| Formula | Space group | Method | mh* [mₑ] |
|---|---|---|---|
| InGaSe3 | Cm | ML-r2SCAN+rVV10 | 0.9 |